Estimates, from a fitted model

# ML-estimated C12 [GPa]; ML-estimated melting point [kelvin]; ML-estimated highest phonon frequency [cm⁻¹]; ML-estimated room-temperature thermal conductivity [W/(cm K)]
Cu0.9977Ni0.0023 | 124, 1400, 248, 4.04
Mo3Sb6.76Te0.24 | 77, 1500, 258, 0.0464
ordered K0.5Rb0.5Br | 6.0, 920, 116, 0.0206
BaCd(CO3)2 | 65, 1300, 1420, 0.0207
Nd2Ir17Au2 | 190, 2200, 229, 0.193
Ho0.9Dy0.1In3 | 43.4, 1300, 163, 0.485
Ca2Cd4Er3 | 32.9, 1200, 159, 0.255
Mn3Cr2(SiS4)3 | 41.8, 1300, 537, 0.0158
Mo3Sb6.55La0.45 | 71, 1500, 260, 0.0318
ReNi2 | 212, 1900, 257, 0.445
TaTiInCl | 70, 1400, 332, 0.0452
VBO4 | 29.1, 1000, 1224, 0.108
Au4C3 | 75, 1000, 1150, 0.132
Sr5Rh9 | 81, 1600, 212, 0.204
FeH2 | 69, 900, 1640, 0.211
Sc20Ru11 | 71, 1600, 268, 0.241
Ga2Si3I7 | 6.7, 460, 449, 0.0084
Zn3Al2Si3O12 | 124, 1800, 1014, 0.0386
AlAs0.99P0.01O4 | 15.2, 1200, 1018, 0.056
Ti0.63V0.37 | 99, 1600, 288, 0.134
YbRh2Ir2C | 152, 1900, 544, 0.111
Cs2SBr6 | 9.7, 810, 305, 0.0056
Eu4Sc3Ag3O12 | 79, 1900, 628, 0.0331
PdBr3 | 13.2, 510, 245, 0.0173